Rough figures, taken from calculations and perturbed at random.

Next is zirconium at the hafnium position next to a vacancy on the hafnium sublattice in HfO2 (Pca2_1) (remark: Zr_Hf–v_Hf(0) has rearranged away from the named sites; the host may rearrange around Zr_Hf–v_Hf(0); the host may rearrange around Zr_Hf–v_Hf(-1); Zr_Hf–v_Hf can rearrange into a lower defect), where approximate DFT (r2SCAN) puts the ε(-/0) − E_v at 0.57 eV.
Modelling Si0.15625Ge0.8125Sn0.03125/Ge on Ge(001) with approximate HSE06 with spin–orbit coupling, one finds that the conduction-band offset (Ge minus Si0.15625Ge0.8125Sn0.03125) is about -0.04 eV.
The approximate hybrid DFT (HSE06) result for the E_c − ε(0/+) of Al on Ti's site next to Ga on Ti's site in rutile TiO2 (P42/mnm) (remark: sensitive to the host's soft mode; the host may rearrange around Al_Ti–Ga_Ti(+1)) is about 3.04 eV.
Question: For Cl as an interstitial at the interface of Ge on Si(111) (1.95×10¹⁴ per cm²) (remark: another sort of site lies lower), what is the dopant segregation energy (interface minus Si bulk) in approximate hybrid DFT (HSE06)? Answer: about -0.23 eV.
Applied to aluminum at the scandium position next to magnesium at the scandium position in cubic Sc2O3 (Ia-3) (remark: the host may rearrange around Al_Sc–Mg_Sc(+1)), approximate DFT (r2SCAN) gives the ε(0/+) − E_v as about -0.29 eV.
We report the approximate hybrid DFT (HSE06) complex binding energy (> 0 is attractive) for neutral pair from neutral constituents for cadmium at the gallium position next to interstitial gallium in GaN as about 3.15 eV.
If approximate hybrid DFT (HSE06) is used for gallium at the zinc position next to silicon at the zinc position in ZnO, the resulting complex binding energy (> 0 is attractive) for neutral pair from neutral constituents is -0.7 eV.
